Surrogate-model predictions

crystal, space group, system, method, remark, result
wurtzite AlN, P63mc, As on N's site next to Be on Al's site, surrogate HSE06 hybrid DFT, -, binding energy (positive if they attract) (As_N(0) + Be_Al(-1) → As_N–Be_Al(-1)) 0.61 eV
Sc2O3, Ia-3, "Fe migration by the interstitial mechanism, bixbyite, charge 0", ML-predicted HSE06 hybrid DFT, -, migration barrier 0.95 eV
beta-Si3N4, -, C_Si–Se_N pair, ML-estimated HSE06 hybrid DFT, -, binding energy (positive if they attract) (C_Si(-2) + Se_N(+1) → C_Si–Se_N(-1)) 3.53 eV
wurtzite GaN, No. 186, Ge_Ga–Na_i pair, ML-HSE06 hybrid DFT, -, binding energy (positive if they attract) (between neutral defects) -0.36 eV
monoclinic ZrO2, No. 14, Al_Zr–W_Zr pair, surrogate HSE06 hybrid DFT, -, binding energy (positive if they attract) (Al_Zr(-1) + W_Zr(-1) → Al_Zr–W_Zr(-2)) -0.07 eV
diamond cubic Si, Fd-3m, B on Si's site next to Ti on Si's site, surrogate HSE06 hybrid DFT, -, binding energy (positive if they attract) (Fermi level at the conduction band's bottom) 0.15 eV
monoclinic HfO2, -, Al_Hf–Ni_Hf pair, estimated HSE06 hybrid DFT, -, binding energy (positive if they attract) (Al_Hf(0) + Ni_Hf(0) → Al_Hf–Ni_Hf(0)) 0.98 eV
MgO, No. 225, Se_O–Y_Mg pair, estimated HSE06 hybrid DFT, shallow levels aren't counted, transition level above valence band (+2/+1) 0.66 eV
β-Ga2O3, -, Y_Ga–Zr_Ga pair, surrogate HSE06 hybrid DFT, -, binding energy (positive if they attract) (between neutral defects) 0.07 eV
alpha-Al2O3, -, Ba_Al–N_i pair, ML-HSE06 hybrid DFT, shallow levels aren't counted, transition level above valence band (+2/+1) 1.28 eV
GaAs, F-43m, "C migration by the interstitial mechanism, zinc-blende, charge -2", ML-predicted HSE06 hybrid DFT, -, migration barrier 1.28 eV
zinc-blende ZnSe, No. 216, Al_Zn–Ti_Zn pair, ML-predicted HSE06 hybrid DFT, -, binding energy (positive if they attract) (Al_Zn(+1) + Ti_Zn(+2) → Al_Zn–Ti_Zn(+3)) -0.66 eV
zinc-blende InP, No. 216, "diffusion of interstitial sulfur, charge state +1", ML-estimated HSE06 hybrid DFT, -, migration barrier 1.23 eV
sinoite (Si2N2O), -, P_Si–Fe_i pair, surrogate HSE06 hybrid DFT, -, binding energy (positive if they attract) (P_Si(+1) + Fe_i(0) → P_Si–Fe_i(+1)) 0.46 eV
cubic diamond (C), -, V_C–K_i pair, ML-HSE06 hybrid DFT, -, binding energy (positive if they attract) (Fermi level at the valence band's top) 2.33 eV
2H-MoS2, P63/mmc, Re on Mo's site next to interstitial Mn, ML-HSE06 hybrid DFT, -, binding energy (positive if they attract) (Re_Mo(+1) + Mn_i(+1) → Re_Mo–Mn_i(+2)) 0.04 eV
low quartz (SiO2), -, H_i–N_i pair, surrogate HSE06 hybrid DFT, -, binding energy (positive if they attract) (H_i(+1) + N_i(+1) → H_i–N_i(+2)) -0.86 eV
InGaZnO4, P2/m, "Ge on Zn's site next to La on Zn's site, an ordered alloy", ML-estimated HSE06 hybrid DFT, -, binding energy (positive if they attract) (Fermi level at the valence band's top) -0.52 eV
rutile TiO2, No. 136, "diffusion of interstitial tungsten, charge state +4", ML-r2SCAN meta-GGA, -, migration barrier 1.63 eV
zinc-blende CdTe, No. 216, "diffusion of interstitial nitrogen, charge state -1", ML-r2SCAN meta-GGA, -, migration barrier 0.91 eV
CaF2, No. 225, Zr_Ca–V_Ca pair, estimated HSE06 hybrid DFT, shallow levels aren't counted, transition level above valence band (+2/+1) 1 eV
SiC, F-43m, "O migration by the interstitial mechanism, 3C, charge -2", estimated r2SCAN meta-GGA, -, migration barrier 2.78 eV
ZrSiO4, I41/amd, P on Si's site next to interstitial Be, estimated HSE06 hybrid DFT, shallow levels aren't counted, transition level above valence band (+1/-1) 5.29 eV
cubic BAs, F-43m, As on B's site next to Zn on B's site, ML-HSE06 hybrid DFT, -, binding energy (positive if they attract) (As_B(+1) + Zn_B(-1) → As_B–Zn_B(0)) 0.47 eV